Estimates for ideal, clean interfaces

According to ML-r²SCAN+rVV10, orthorhombic Ru$_2$Si(100) grown on C15 ZrW$_2$(110) has a separation work of 6.3 J m-2.
At the ML-r²SCAN+rVV10 level, P63/mmc Re(10-10) on P4/mcc TaTe4(110) shows a separation work of 2 J m-2.
At the ML-r²SCAN+rVV10 level, rock-salt LaBi(100) grown on rutile IrO$_2$(110) shows a separation work of 2.8 J m-2.
At the ML-r²SCAN+rVV10 level, a film of Ti(0001) on B-ended YB$_2$(0001) (remark: this method has passed no lab check, and failed one on pairs that react) shows an ideal work of separation (W$_{sep}$) of 7 J m-2.
According to ML-r²SCAN+rVV10, orthorhombic ScGe$_2$(021) grown on trigonal Ge$_2$Sb$_2$Te$_5$(0001) (remark: this method failed a lab check: work of separation) has a separation work of 0.5 J m-2.
At the ML-r²SCAN+rVV10 level, Pnma IrGe(001) on Cmcm InBr(010) (remark: this method failed a lab check: work of separation) shows a separation work of 1 J m-2.
At the ML-r²SCAN+rVV10 level, hexagonal Hf$_3$Al$_3$C$_5$(0001) grown on anti-ThCr2Si2-type Gd$_2$BiO$_2$(101) shows a separation work of 2 J m-2.
According to ML-r²SCAN+rVV10, cubic V$_3$Sb(100) grown on hexagonal Nb$_3$Se$_4$(11$\bar{2}$0) has a separation work of 1.8 J m-2.
At the ML-r²SCAN+rVV10 level, Fm-3m Pb(111) deposited on R-3m RbLaS2(10-14) (remark: this method failed a lab check: work of separation) shows a separation work of 0.5 J m-2.
At the ML-r²SCAN+rVV10 level, Fm-3m NdSe(100) on Fm-3m ThSe(100) shows a separation work of 1.5 J m-2.
According to ML-r²SCAN+rVV10, orthorhombic Y$_3$Ge$_5$(010) grown on tetragonal TiAl$_3$(001) has a separation work of 2.5 J m-2.
According to ML-r²SCAN+rVV10, oP$_{10}$-CrB$_4$(100) grown on bcc Na(110) has a separation work of 2 J m-2.
According to ML-r²SCAN+rVV10, rhombohedral AlF$_3$(11$\bar{2}$0) grown on tetragonal LaOBr(001) has a separation work of 0.5 J m-2.
At the ML-r²SCAN+rVV10 level, orthorhombic Ag$_3$PS$_4$(010) grown on cubic AlP(111)B shows a separation work of 0.5 J m-2.
According to ML-r²SCAN+rVV10, P4/mbm Hf3Ge2(100) on P42/mnm ZnF2(101) (remark: this method failed a lab check: work of separation) has a separation work of 2.3 J m-2.
At the ML-r²SCAN+rVV10 level, hexagonal NbSi$_2$(0001) grown on β-ThCl$_4$(101) (remark: this method failed a lab check: work of separation) shows a separation work of 0.7 J m-2.
At the ML-r²SCAN+rVV10 level, hexagonal MoC(10$\bar{1}$0) grown on wurtzite CuI(11$\bar{2}$0) (remark: this method failed a lab check: work of separation) shows a separation work of 1.2 J m-2.
At the ML-r²SCAN+rVV10 level, orthorhombic CaTi$_2$O$_4$(001) grown on hexagonal TiSe(10$\bar{1}$0) shows a separation work of 0.9 J m-2.
At the ML-r²SCAN+rVV10 level, I4/mmm NbGa3(101) on P-3m1 Sm2O2S(01-11) (remark: this method failed a lab check: work of separation) shows a separation work of 1.2 J m-2.
At the ML-r²SCAN+rVV10 level, α-Ga(111) grown on tetragonal TiAl(110) shows a separation work of 2.5 J m-2.
According to ML-r²SCAN+rVV10, wurtzite-derived Zn$_2$PN$_3$(100) grown on rhombohedral MgCN$_2$(01$\bar{1}$2) has a separation work of 0.6 J m-2.
According to ML-r²SCAN+rVV10, B2 YAg(110) grown on orthorhombic LaYO$_3$(001) (remark: this method failed a lab check: work of separation) has a separation work of 1.9 J m-2.
According to ML-r²SCAN+rVV10, Pnma Ca2Si(011) on Fm-3m PbF2(111) has a separation work of 1.4 J m-2.
According to ML-r²SCAN+rVV10, chalcopyrite CaGeN$_2$(001) grown on rhombohedral CaCN$_2$(01$\bar{1}$2) has a separation work of 1.1 J m-2.
At the ML-r²SCAN+rVV10 level, P6/mmm NbB2(0001) on P63/mmc Er(0001) shows a separation work of 4.7 J m-2.
At the ML-r²SCAN+rVV10 level, orthorhombic VB(001) grown on hexagonal MoSe$_2$(0001) (remark: this method failed a lab check: work of separation) shows a separation work of 1 J m-2.
According to ML-r²SCAN+rVV10, tetragonal BaTiO$_3$(110) grown on tetragonal Cu$_2$ZnGeSe$_4$(101) has a separation work of 0.7 J m-2.
According to ML-r²SCAN+rVV10, rhombohedral RbDyO$_2$(0001) grown on cubic Li$_2$Te(111) has a separation work of 0.3 J m-2.
At the ML-r²SCAN+rVV10 level, tetragonal FePd(001) grown on defect chalcopyrite ZnIn$_2$Se$_4$(100) (remark: this method failed a lab check: work of separation) shows a separation work of 1.7 J m-2.
According to ML-r²SCAN+rVV10, cubic GeTe(110) grown on rhombohedral Sr$_2$NBr(10$\bar{1}$4) has a separation work of 0.9 J m-2.
According to ML-r²SCAN+rVV10, Pm-3m SrMg(110) on Pm-3m YPd3(111) has a separation work of 2.2 J m-2.
At the ML-r²SCAN+rVV10 level, tetragonal BiOF(001) grown on tetragonal CaMoO$_4$(001) shows a separation work of 0.7 J m-2.